Estimates from a network trained on simulations for materials that may not exist (not calculations).

AgRhSe2 in R3m, rhombohedral, selenium self-interstitial, under the most favorable growth conditions for the defect by ML-r2SCAN+rVV10 with HSE06 band edges (remark: further charges may be stable) → defect formation energy with EF halfway between the VBM and CBM 2.05 eV
HgMg2Se3 in Cc, monoclinic, aluminum substitutional on magnesium, under the most favorable growth conditions for the defect by ML-r2SCAN+rVV10 with HSE06 band edges (remark: further charges may be stable) → defect formation energy with EF halfway between the VBM and CBM -0.27 eV